Provenance: each value below was estimated by a machine-learned model emulating the named method, and none was calculated or measured. Some random noise has been added.

Based on surrogate r2SCAN, the segregation energy (energy change on moving the dopant from inside the semiconductor to its most stable interface site) for a single boron interstitial at the plane of contact between ErBi and Si(111) (remark: an idealized interface) is estimated at -2.8 eV.
Estimated pairing energy (neutral pair from neutral constituents, > 0 is attractive) for a vacancy of Ge next to interstitial Zr in zinc-blende SiGe (F-43m, an ordered alloy) (surrogate HSE06): 2.6 eV.
Here the relaxed separation energy per unit area for Nb(110) in contact with Mo2C(111) across an interface containing 13.3 nitrogen atoms per square nanometre (remark: this method has passed no lab check, and failed one on pairs that react) is given by surrogate r2SCAN+rVV10 as 1.5 J m-2.
Next is an interface holding aluminum at a dose of 1.0e15 cm^-2 between Nb(110) and Ta2C(01-11) (remark: this method has passed no lab check, and failed one on pairs that react), where surrogate r2SCAN+rVV10 puts the relaxed work of separation (cost per unit area of detaching the film, with the impurity on the more favourable face) at about 3.5 J m-2.
What does surrogate HSE06 give for the E_b (energy cost of separating the pair) for neutral defects of the Hf-Ta pair (Hf_i–Ta_i) in zircon (ZrSiO4)? about 0.82 eV.
For the O-C pair (O(Ge)–C(i)) in diamond-cubic Ge, the binding energy Eb (neutral defects, positive means attraction) expected from surrogate HSE06 is about 2.8 eV.
